Within ML-r²SCAN+rVV10, amorphous Si68H22C10 at 2.216 g/cm³ (remark: a learned potential made the glass) is found to have a Young's modulus of 101 GPa.